Calculated results with some random noise added

Formula & Symmetry & Case & Functional & Remark & Result \\
\hline
wurtzite GaN & P63mc & As_N-Li_Ga pair & approximate HSE06 & As_N–Li_Ga(+4) can rearrange into a lower defect; As_N–Li_Ga(+4) may not be converged; As_N–Li_Ga(+2) can rearrange into a lower defect; As_N–Li_Ga(+2) has rearranged away from the named sites; As_N–Li_Ga can rearrange into a lower defect; a lower state of As_N–Li_Ga(+4) may be missing & energy of the +4/+2 transition above the valence band top 0.07 eV \\
HfZrO4 & Pc & Sr occupying one Hf site next to a single Ti atom replacing Hf, an ordered alloy & approximate HSE06 & the host may rearrange around Sr_Hf–Ti_Hf(+1); a lower state of Sr_Hf–Ti_Hf(+1) may be missing; the host may rearrange around Sr_Hf–Ti_Hf(0) & ε(+1/0) above the valence band maximum 1.08 eV \\
wurtzite BeO & - & V_Be-V_Be complex & approximate HSE06 & v_Be–v_Be can rearrange into a lower defect & E(-1/-2) − E_VBM 2.55 eV \\
ferroelectric orthorhombic HfO2 & - & Al on Hf's site next to a vacancy of O & approximate HSE06 & - & thermodynamic charge transition level (-1/-3) from the valence band 6.24 eV \\
monoclinic ZrO2 & P21/c & Y on Zr's site next to a vacancy of O & approximate HSE06 & - & transition level above valence band (0/-1) 4.7 eV \\
diamond cubic Si & - & zinc at a silicon site & approximate HSE06 & - & transition level above valence band (0/-1) 0.03 eV \\
monoclinic Ga2O3 & - & Sn on Ga's site next to a vacancy of O & approximate HSE06 & Sn_Ga–v_O(+3) has rearranged away from the named sites & transition level above valence band (+3/+1) 2.29 eV \\
4H-SiC & - & one B atom in place of a host C atom directly beside an extra F atom between lattice sites & approximate HSE06 & - & transition level for +1/0 relative to the VBM 1.14 eV \\
rutile TiO2 & - & Al on Ti's site & approximate HSE06 & sensitive to the host's soft mode & ε(+1/0) − E_V 0.92 eV \\